Properties predicted by machine learning for possibly hypothetical materials (not calculations)

At the ML-r2SCAN level, amorphous TiO₂/SiO₂-doped SrO (12 mol% TiO₂ and 7 mol% SiO₂) (remark: a learned potential made the glass) shows a formation energy per atom (ΔEf) of -3.0 eV/atom.

At the ML-r2SCAN level, a-Ta₀.₉₅Al₀.₀₅OxNy (N/(N+O) = 0.36) (remark: a learned potential made the glass) shows a formation energy per atom (ΔEf) of -2.1 eV/atom.

At the ML-r2SCAN level, a-Si₀.₃₃Sc₀.₃₃Al₀.₂₇Ti₀.₀₇OxNy (N/(N+O) = 0.25) (remark: a learned potential made the glass) shows a formation energy per atom (ΔEf) of -2.7 eV/atom.

At the ML-r²SCAN+D3 level, amorphous Ge13Si11As16Sb60 (remark: a learned potential made the glass) shows a formation energy per atom (ΔEf) of 0.0 eV/atom.

According to ML-r2SCAN, amorphous Si70La30 oxynitride with 36% N (remark: a learned potential made the glass) has a formation energy per atom (ΔEf) of -2.5 eV/atom.

According to ML-r2SCAN, amorphous Si53Al42La5 oxide (remark: a learned potential made the glass) has a formation energy per atom (ΔEf) of -3.0 eV/atom.

At the ML-r2SCAN level, a-Al₂O₃-Ta₂O₅-La₂O₃ (31 mol% Ta₂O₅ and 25 mol% La₂O₃, balance Al₂O₃) (remark: a learned potential made the glass) shows a formation energy per atom (ΔEf) of -3.3 eV/atom.

According to ML-r²SCAN+D3, amorphous As31Si8S41Se20 (remark: a learned potential made the glass) has a formation energy per atom (ΔEf) of -0.2 eV/atom.

At the ML-r2SCAN level, amorphous Si38Sr37Sc25 oxynitride with 34% N (remark: a learned potential made the glass) shows a formation energy per atom (ΔEf) of -2.6 eV/atom.

At the ML-r²SCAN+D3 level, a-Se₆₈S₁₅Sb₁₁Ga₆ (remark: a learned potential made the glass) shows a formation energy per atom (ΔEf) of -0.1 eV/atom.

At the ML-r2SCAN level, amorphous Al61Ta29S10 oxide (remark: a learned potential made the glass) shows a formation energy per atom (ΔEf) of -3.0 eV/atom.

According to ML-r²SCAN+D3, a-Ga₅₆Ge₂₉S₁₅ (remark: a learned potential made the glass) has a formation energy per atom (ΔEf) of -0.3 eV/atom.